Learned estimates of DFT results for real and hypothetical materials (not simulated directly)

ML-DFT (r2SCAN) run on copper containing dissolved titanium at 450 kelvin finished: free energy of segregation to grain boundaries = -0.46 eV
ML-r2SCAN+rVV10 run on GdTl9Cd2Se8 (I4/m) finished: formation energy = -0.68 eV/atom
ML-r2SCAN with HSE06 band edges run on Ni3Si–N-terminated diamond(001) interface (remark: this method failed a lab check) finished: electron barrier = 3.24 eV
ML-DFT (r2SCAN) run on CrTi3S6 (0001) (P-31c, #163) finished: work function = 4.15 eV
ML-DFT (r2SCAN) run on crystalline Ti3ZrN4/SiO2 (remark: a learned potential made the glass; this method failed a lab check) finished: effective work function = 3.35 eV
ML-r2SCAN+rVV10 run on BL ThTe2Br2 (remark: this method failed a lab check) finished: work of separation = 0.229 J/m²
ML-PBE0 run on Sc2O3 (Ia-3, #206), vacant oxygen site (remark: further charges may be stable) finished: transition level above valence band (+1/0) = 4.55 eV
ML-DFT (r2SCAN) run on beta-Ca, dilute S impurity finished: heat of solution from its element = -2.81 eV
ML-DFT (r2SCAN) run on Ca2CdS3 (P-1, #2) finished: predicted band gap = 2.83 eV
ML-DFT (r2SCAN) run on BaPdInGa (R3m, #160) finished: predicted band gap = 0.00 eV
ML-DFT-PBEsol run on BaTi2O5 (C2, #5) finished: formation energy = -3.19 eV/atom
ML-DFT (r2SCAN) run on K10Si8Po3 (P6/mmm), neutral Po vacancy, Po-rich finished: formation energy = 3.23 eV
ML-r2SCAN+rVV10 run on Cs2CdBr2F2 (P2/c, #13) finished: hole mass = 3.3 m_e
ML-r2SCAN+rVV10 with HSE06 band edges run on TbZn(100) (Pm-3m)/HfGeTe4(010) (Cmc21) interface (remark: this method failed a lab check; 4f levels left out) finished: electron barrier = 0.17 eV
ML-r2SCAN+rVV10 run on MoNi3As3 (P1, #1) finished: predicted band gap = 0.00 eV
ML-r2SCAN+rVV10 run on C13H10O3 (101) (P-1, #2), from the bulk band edges finished: ionization potential = 5.67 eV